Surrogate-model predictions

estimated r2SCAN+rVV10 predicts that I4/m Ti5Te4(100) on I4/mcm Ni2B(110) has a work of separation of 1.66 J/m². estimated r2SCAN+rVV10 gives C2/m Ni3Sn4(001) on Fm-3m GeTe(110) (remark: this method failed a lab check: work of separation) a work of separation of 1.18 J/m².